Surrogate-model predictions

ML-estimated HSE06 run on 4H-SiC, 1NN complex of Sc on the Si sublattice with a single H atom replacing C finished: binding energy of the -1 complex = 1.71 eV